ML-r²SCAN with HSE06 band edges gives a V_O center in HfO2 in Pbca (remark: further charges may be stable) a transition level above valence band (0/-1) of 5.42 eV.